| formula | method | remark | electron barrier [eV] |
|---|---|---|---|
| Yb/β-Ga2O3(-201) interface | ML-r²SCAN with HSE06 band edges | this method failed a lab check | -0.28 |
| AuPb3 on β-Ga2O3(100) | ML-r²SCAN with HSE06 band edges | this method failed a lab check | 0.40 |